Estimated by a model fitted to DFT

{"formula": "diamond", "case": "Au interstitial in charge state 0", "xc": "ML-predicted r2SCAN", "migration barrier [eV]": 4.69}
{"formula": "wurtzite GaN", "case": "interstitial Sr atom, q = +2", "xc": "ML-r2SCAN", "migration barrier [eV]": 1.22}
{"formula": "SiC", "sg": "F-43m", "case": "vacancy-mediated Sn diffusion, 3C, on C's site, paired with a vacancy of C, charge -2", "xc": "ML-predicted HSE06", "hopping barrier for long-range diffusion [eV]": 5.39}
{"formula": "YF3", "sg": "Pnma", "case": "Cu migration by the interstitial mechanism, orthorhombic, charge +1", "xc": "surrogate HSE06", "migration barrier [eV]": 1.06}